Compound & Symmetry & Case & Theory & Remark & Result \\
\hline
a-Sc$_{0.7}$La$_{0.3}$O$_{1.5}$/4H-SiC heterojunction & - & - & ML-r²SCAN with hybrid band edges & a learned potential made the glass; this method failed a lab check & CBO (Sc$_{0.7}$La$_{0.3}$O$_{1.5}$ relative to 4H-SiC) 0.43 eV \\
a-P$_{59}$B$_{35}$Zr$_{6}$ & - & - & ML-DFT (r2SCAN) & a learned potential made the glass & energy of formation -0.20 eV atom⁻¹ \\
monolayer SnSe on Au(111) & - & - & ML-r²SCAN+rVV10 with HSE06 band edges & this method failed a lab check & Φ$_{Bn}$ 1.02 eV \\
trigonal Nb$_{10}$Ge$_{6}$N & P$\bar{3}$1m & (10$\bar{1}$0) facet & ML-RPBE & - & E$_{ad}$ of H using RPBE -0.71 eV \\
Na3VTeS3 & R3m & - & ML-r²SCAN+rVV10 & - & bulk modulus B 20.7 GPa \\
Sr$_{3}$V$_{2}$O$_{8}$ (01$\bar{1}$2) (R$\bar{3}$m) on Cu$_{3}$VS$_{4}$ (110) (P$\bar{4}$3m) & - & - & ML-r²SCAN+rVV10 & this method failed a lab check & interfacial work of separation 0.94 J/m² \\
triclinic HIn(IO$_{3}$)$_{4}$ & P$\bar{1}$ & - & ML-r²SCAN and r²SCAN+rVV10 & - & clamped-ion dielectric permittivity ε(∞) 4.04 \\
monoclinic Ba$_{4}$NiTa$_{10}$O$_{30}$ & C2 & - & ML-r²SCAN+U & - & bulk modulus B 148 GPa \\
amorphous 86.4SrO–8Ta$_{2}$O$_{5}$–5.7B$_{2}$O$_{3}$ (mol%) & - & - & ML-r²SCAN with HSE06's shift & a learned potential made the glass; this method failed a lab check & estimated Tauc bandgap E$_{g}$ 4.62 eV \\
triclinic ordered SnSe$_{1.5}$Te$_{0.5}$ & P$\bar{1}$ & (100) facet, from the bulk band edges & ML-r²SCAN+rVV10 & - & E$_{vac}$ − E$_{VBM}$ 5.89 eV \\
Ag alloyed with Zr (T = 600 K) & - & - & ML-DFT (r2SCAN) & - & free energy of solute segregation to grain boundaries -0.14 eV \\
1L BiOI contacted by graphite & - & - & ML-r²SCAN+rVV10 & - & ideal work of separation (unrelaxed) 0.26 J/m² \\